# Estimates from a network trained on simulations (not first-principles results)

ZrAgMgCu in Pmmm | ML-r²SCAN | ρ × λ (worst axis): 15.9 ×10⁻¹⁶ Ω m²
Nb3GeCo2 in Fmm2 | ML-r²SCAN | ρ × λ (worst axis): 23.8 ×10⁻¹⁶ Ω m²
FePb₄Pd₃Sr₂ in P4̄m2, #115 | ML-r²SCAN | ρ × λ (worst axis): 62 ×10⁻¹⁶ Ω m²
AgSb2Te3 in Immm | ML-r2SCAN+rVV10 | ρ × λ (worst axis): 26.5 ×10⁻¹⁶ Ω m²
AlLa₃Zn₈ in R3m, #160 | ML-r²SCAN | ρ × λ (worst axis): 25.3 ×10⁻¹⁶ Ω m²
Ag₅Au₇ in C2/m, #12 | ML-r²SCAN | ρ × λ (worst axis): 12.2 ×10⁻¹⁶ Ω m²
Y2Pt2Zn15 in R-3m | ML-r²SCAN | ρ × λ (worst axis): 19.8 ×10⁻¹⁶ Ω m²
ScIr4TaLi2 in P4/mmm | ML-r²SCAN | ρ × λ (worst axis): 14.2 ×10⁻¹⁶ Ω m²
OTe₅Y₄ in C2/m, #12 | ML-r2SCAN+rVV10 | ρ × λ (worst axis): 466 ×10⁻¹⁶ Ω m²
BaIn₁₂Ni₆ in R3̄m, #166 | ML-r²SCAN | ρ × λ (worst axis): 26.5 ×10⁻¹⁶ Ω m²
Co4AlCu4 in I4/mmm | ML-r²SCAN | ρ × λ (worst axis): 11.8 ×10⁻¹⁶ Ω m²
AsAuCu₄Se₃ in Ima2, #46 | ML-r²SCAN | ρ × λ (worst axis): 39.8 ×10⁻¹⁶ Ω m²
Ba4Sb2N in I4/mmm | ML-r2SCAN+rVV10 | ρ × λ (worst axis): 93 ×10⁻¹⁶ Ω m²
As₂La₆Se₃Te in C2/m, #12 | ML-r2SCAN+rVV10 | ρ × λ (worst axis): 27.6 ×10⁻¹⁶ Ω m²
Ni2SnSi in P63/mmc | ML-r²SCAN | ρ × λ (worst axis): 15.7 ×10⁻¹⁶ Ω m²
RuSc₂Te₆V in I4mm, #107 | ML-r2SCAN+rVV10 | ρ × λ (worst axis): 159 ×10⁻¹⁶ Ω m²
Cu₇Th₂ in R3̄m, #166 | ML-r²SCAN | ρ × λ (worst axis): 19.0 ×10⁻¹⁶ Ω m²
Au₇K₃ in I4̄m2, #119 | ML-r²SCAN | ρ × λ (worst axis): 58 ×10⁻¹⁶ Ω m²
Al₂FeMn in I4/mmm, #139 | ML-r²SCAN | ρ × λ (worst axis): 24.1 ×10⁻¹⁶ Ω m²
In₆Se₈Y in R3̄, #148 | ML-r²SCAN | ρ × λ (worst axis): 116 ×10⁻¹⁶ Ω m²
Li₂Mn₂NSb₂ in C2/m, #12 | ML-r²SCAN | ρ × λ (worst axis): 141 ×10⁻¹⁶ Ω m²
BaCaSn₂ in Amm2, #38 | ML-r²SCAN | ρ × λ (worst axis): 84 ×10⁻¹⁶ Ω m²
Fe₂NbSe₃ in P2₁/m, #11 | ML-r2SCAN+rVV10 | ρ × λ (worst axis): 495 ×10⁻¹⁶ Ω m²
CuN₂Ti₄Zn in P6̄m2, #187 | ML-r²SCAN | ρ × λ (worst axis): 37.3 ×10⁻¹⁶ Ω m²
AlBa₂Pt₄Sb₃ in P4̄m2, #115 | ML-r²SCAN | ρ × λ (worst axis): 33.3 ×10⁻¹⁶ Ω m²
Hf₁₀N₇Sc₂Zr in P4/nmm, #129 | ML-r²SCAN | ρ × λ (worst axis): 32.7 ×10⁻¹⁶ Ω m²
N₃Nb₂Sn₂Ti₂ in Pbam, #55 | ML-r²SCAN | ρ × λ (worst axis): 34.9 ×10⁻¹⁶ Ω m²
LuNY₂Zn in P4/mmm, #123 | ML-r²SCAN | ρ × λ (worst axis): 41.8 ×10⁻¹⁶ Ω m²
CdCu₃S₅Sb in Pm, #6 | ML-r2SCAN+rVV10 | ρ × λ (worst axis): 317 ×10⁻¹⁶ Ω m²
Ga₁₀HfV₁₀Zr in Pnnm, #58 | ML-r²SCAN | ρ × λ (worst axis): 40.2 ×10⁻¹⁶ Ω m²
CoFe₃Mn₈Ni₉Ru₃ in P6₃/mmc, #194 | ML-r²SCAN | ρ × λ (worst axis): 27.6 ×10⁻¹⁶ Ω m²
Au₃Ba₂₁Pt₇Zn₃ in P4/mmm, #123 | ML-r²SCAN | ρ × λ (worst axis): 64 ×10⁻¹⁶ Ω m²